Surrogate-model predictions.

formula & symmetry & case & theory & solution energy E$_{sol}$ (elemental solute reference) [eV] \\
\hline
beta-calcium & - & isolated Cr solute atom & ML-DFT (r2SCAN) & 1.02 \\
A15 tungsten & - & isolated Ru solute atom & ML-DFT (r2SCAN) & 0.11 \\
rhombohedral bismuth (Bi) & R$\bar{3}$m & isolated Ga solute atom & ML-r2SCAN+rVV10 & 0.59 \\
Ru & P63/mmc & dilute Ag solute & ML-DFT (r2SCAN) & 2.03 \\